Surrogate-model predictions for materials that may not exist (not calculations)

Q: What does ML-r2SCAN meta-GGA give for AgIn$_{3}$Y$_{8}$Ge$_{3}$Sb$_{9}$ in Cm?
A: The modulus of elasticity in shear is 38 GPa.

Q: What does ML-r2SCAN meta-GGA give for Sc$_{3}$K$_{9}$Si$_{2}$Ge$_{4}$O$_{21}$ in P1?
A: The m$_{h}$* is 12 m_e.

Task: estimate the ML-r2SCAN meta-GGA result for Cr$_{3}$HfGe$_{2}$ in P6$_{3}$/mmc.
Answer: unscreened plasma frequency 2.2 eV

Task: estimate the ML-r2SCAN meta-GGA result for a Pd contact to InGaP$_{2}$ (110).
Answer: interfacial energy per unit area (γ$_{int}$) -2.2 J/m2

Q: What does ML-r2SCAN meta-GGA give for WSr$_{3}$S$_{6}$ in P2$_{1}$/c?
A: The low-frequency dielectric constant is 29.

Task: estimate the ML-r2SCAN meta-GGA result for La$_{18}$Ga$_{2}$Ni$_{6}$BPd$_{4}$ in Im$\bar{3}$.
Answer: modulus of elasticity in shear 15 GPa

Q: What does ML-r2SCAN meta-GGA give for Al$_{8}$In$_{3}$Ba$_{3}$ in Immm?
A: The predicted band gap is 0.0 eV.

Q: What does ML-r²SCAN+rVV10 give for Au (001) on Ti$_{2}$N (111) (anti-rutile type) (remark: this method failed a lab check)?
A: The work of separation W$_{sep}$ is 2.9 J/m2.

Q: What does ML-HSE06 hybrid DFT give for the (10-1) surface of BaPt2S4 in P21/m (from the bulk band edges)?
A: The ionisation energy is 5.5 eV.

Q: What does ML-HSE06 hybrid DFT give for V$_{2}$BeSi$_{21}$O$_{48}$ in C2?
A: The predicted band gap is 4.2 eV.

Q: What does ML-HSE06 with spin-orbit coupling give for SnAl$_{2}$ZnAs$_{4}$ in Pmn2$_{1}$?
A: The predicted band gap is 1.4 eV.

Task: estimate the ML-HSE06 + SOC result for the Si/Si heterojunction, strained to Si$_{0.75}$Ge$_{0.25}$ (001) (remark: this method failed a lab check).
Answer: conduction band discontinuity ΔE$_{c}$ (positive if higher in the second layer) 0.0 eV

Task: estimate the ML-r²SCAN+rVV10 with HSE06 band edges result for VTe$_{2}$/WSi$_{2}$N$_{4}$ monolayer (remark: this method failed a lab check).
Answer: Schottky barrier to the conduction band 1.8 eV

Task: estimate the ML-r2SCAN meta-GGA result for Hf2AlN in P63/mmc.
Answer: bulk modulus B 165 GPa

Task: estimate the ML-r2SCAN meta-GGA result for tungsten dissolved at low concentration in Si in I4$_{1}$/amd.
Answer: solution energy relative to the elemental solute 1.6 eV

Q: What does ML-r2SCAN meta-GGA give for CaSiGeN$_{3}$ in P4$_{1}$2$_{1}$2?
A: The high-frequency dielectric constant ε$_{∞}$ (r2SCAN) is 4.9.